Surrogate-model predictions

compound & symmetry & system & functional & remark & result \\
\hline
alpha-quartz SiO2 & P3221 & F on O's site next to S on O's site & estimated HSE06 & - & energy gain upon F_O(+1) + S_O(0) → F_O–S_O(+1) 0.59 eV \\
Si3N4 & - & interstitially diffusing Zn with charge +1, β-phase & surrogate r2SCAN & - & hopping barrier for long-range diffusion 0.13 eV \\
zircon (ZrSiO4) & - & single Zn atom replacing Zr with Y occupying one Zr site as its nearest neighbour & surrogate HSE06 & shallow levels aren't counted & +1/0 level relative to the VBM 0.18 eV \\
diamond cubic Si & Fd-3m & P on Si's site next to W on Si's site & surrogate HSE06 & shallow levels aren't counted & +2/+1 level, VBM-referenced 0.16 eV \\
θ-Al2O3 & - & +2 state of the Se_O-V_O pair & surrogate HSE06 & - & migration energy 2.57 eV \\
monoclinic ZrO2 & P21/c & nearest-neighbour configuration of the H_i defect and a single N interstitial & ML-HSE06 & - & binding energy at E_F = the conduction band's bottom -0.13 eV \\
polar orthorhombic HfO2 & - & W-on-Hf substitution and a single B atom replacing Hf side by side & ML-HSE06 & - & binding energy (positive if they attract) (B_Hf(-1) + W_Hf(+1) → B_Hf–W_Hf(0)) 0.68 eV \\
wurtzite BeO & - & Fe_Be-Ge_Be complex & ML-estimated HSE06 & - & binding energy for E_F pinned at the valence band's top -2.12 eV \\
monoclinic Ga2O3 & - & Li on the Ga sublattice next to an empty Ga lattice site & estimated HSE06 & - & pair binding energy (Li_Ga(-1) + v_Ga(-1) → Li_Ga–v_Ga(-2)) 0.46 eV \\
hafnon, HfSiO4 & - & tantalum substituting for silicon paired with interstitial sodium & ML-estimated HSE06 & - & pair binding energy for a Fermi level at the conduction band's bottom 0.47 eV \\
4H-SiC & - & Bi occupying one Si site with the Sn-on-Si substitution as its nearest neighbour & ML-estimated HSE06 & - & energy gain upon Bi_Si(-1) + Sn_Si(0) → Bi_Si–Sn_Si(-1) -0.1 eV \\
wurtzite AlN & - & nearest-neighbor pair of a Sn_Al substitution and O in place of one N atom & ML-HSE06 & - & equilibrium binding energy at the conduction band's bottom 1.76 eV \\
zinc-blende SiGe & - & Ag_Ge-Ga_Si complex, an ordered alloy & ML-predicted HSE06 & shallow levels aren't counted & -1/-2 charge-state transition energy above the VBM 0.85 eV \\
bixbyite In2O3 & - & S on O's site next to interstitial Na & ML-HSE06 & - & binding energy (positive if they attract) (S_O(+6) + Na_i(+1) → S_O–Na_i(+7)) -1.66 eV \\
Hf0.5Zr0.5O2 in hafnia's polar orthorhombic form, with Hf and Zr in alternate (001) planes & - & interstitial N atom paired with the Zr interstitial at nearest-neighbour distance & surrogate HSE06 & - & binding energy associated with N_i(-1) + Zr_i(+4) → N_i–Zr_i(+3) 1.74 eV \\
ZnTe & - & Ag interstitial in charge state +2, zinc-blende & ML-estimated HSE06 & - & migration barrier 0.48 eV \\
wurtzite GaN & - & C at an interstitial site directly beside interstitial Ga & ML-HSE06 & shallow levels aren't counted & E(0/-1) − E_VBM 3.19 eV \\
tungstenite (WS2) & P63/mmc & Co atom at an interstitial site beside Mg at a W site & ML-predicted HSE06 & - & Fermi-level-dependent binding energy at mid-gap 1.51 eV \\
wurtzite ZnO & - & nearest-neighbour configuration of F at an interstitial site and substitutional Na on the Zn site & estimated HSE06 & shallow levels aren't counted & ε(0/-1) − E_V 0.68 eV \\
zinc-blende CdTe & - & Si_Cd-Fe_i complex & ML-HSE06 & shallow levels aren't counted & ε(+2/0) referenced to the valence band edge 1.17 eV \\
bulk 2H-MoS2 & - & nearest-neighbour pair of Hf at a site normally held by Mo and the Ga-on-Mo substitution & estimated HSE06 & - & binding energy (positive if they attract) (Ga_Mo(-1) + Hf_Mo(0) → Ga_Mo–Hf_Mo(-1)) 0.42 eV \\
cubic InP & F-43m & Al on In's site next to C on P's site & ML-HSE06 & - & binding energy (positive if they attract) (Al_In(0) + C_P(-1) → Al_In–C_P(-1)) -0.08 eV \\
alpha-quartz GeO2 & - & interstitial K atom and interstitial Cl side by side & ML-predicted HSE06 & - & E_B (neutral) 3.19 eV \\
2H-WSe2 & - & first-neighbour pair formed by a single Li atom replacing W and an extra Fe atom between lattice sites & ML-predicted HSE06 & shallow levels aren't counted & depth of the +1/0 level below the CBM 1.2 eV \\